Approximate values from a learned model for real and hypothetical materials (not calculations)

crystal & space group & method & result \\
\hline
RhMg2Ge2 & C2/m & ML-DFT-r2SCAN & best-axis ρλ 12 ×10⁻¹⁶ Ω m² \\
AgSc3GeS7 & P6_3 & ML-r²SCAN+rVV10 & phonon contribution to the Helmholtz free energy (T = 50 K) 40 meV atom⁻¹ \\
Rb5I3F2 & P2_1/m & ML-r²SCAN shifted to the HSE06 gap + SOC & long-wavelength index of refraction 1.7 \\
Hf2MoO2 (301) & I4/mmm & ML-DFT-r2SCAN & direction-averaged surface stress (tensile positive) 2.5 N/m \\